1. tetragonal ScNiZn₂ intermetallic (space group #123): ML-r²SCAN largest principal plasma frequency 5.55 eV
2. orthorhombic In₂NbPd₃ intermetallic (space group #53): ML-r²SCAN largest principal plasma frequency 4.39 eV